Surrogate-model predictions

ordered Hf0.5Zr0.5O2 (space group Pc), Ge–C defect pair (GeZr–CHf), ordered alloy by ML-HSE (remark: shallow levels aren't counted) => charge-state transition level (0/+1) referenced to the VBM 1.04 eV
4H-SiC (space group P6_3mc), Cr–Co defect pair (Cr_{i}–Co_{i}) by ML-predicted HSE => association energy (neutral pair from neutral constituents, positive = bound) 1.21 eV
α-Al2O3 (space group R-3c), vacancy–C defect pair (VAl–CO) by estimated HSE => association energy (C_{O}× + V_{Al}′′′ ⇌ (C_{O}-V_{Al})′′′, positive = bound) 0.4 eV
monoclinic HfO2 (space group P21/c), As on Hf's site next to interstitial Mn by ML-predicted HSE (remark: shallow levels aren't counted) => charge-state transition level (−4/−3) under the CBM 0.37 eV
α-quartz SiO2 (space group P3_221), Mg–As defect pair (MgSi–AsO) by ML-estimated HSE => association energy (As_{O}× + Mg_{Si}′′ ⇌ (As_{O}-Mg_{Si})′′, positive = bound) 0.75 eV
wurtzite GaN, N–C defect pair (NGa–CN) by surrogate HSE (remark: shallow levels aren't counted) => charge-state transition level (0/+1) referenced to the VBM 1.63 eV